Machine-learning estimates for materials that may not exist

compound & space group & theory & predicted band gap [eV] \\
\hline
LaGdNpO$_{6}$ & P2$_{1}$, monoclinic & ML-r2SCAN+U & 2.2 \\
Hf$_{3}$TiIn & Cmcm, orthorhombic & ML-r2SCAN & 0.0 \\
NaZr$_{5}$Ti$_{4}$V$_{2}$C$_{12}$ & P4mm, tetragonal & ML-PBEsol & 0.0 \\
CaCoZnGe$_{2}$ & I$\bar{4}$m2, tetragonal & ML-r2SCAN & 0.0 \\
Ca3Au4In4 & Immm & ML-r2SCAN & 0.0 \\
Ca3Hg2Se5 & P-3m1 & ML-r2SCAN & 0.7 \\
Nb$_{6}$C$_{5}$H & C2/m, monoclinic & ML-r2SCAN & 0.0 \\
W$_{3}$Te$_{2}$S$_{14}$ & P1, triclinic & ML-r2SCAN+D4 & 1.6 \\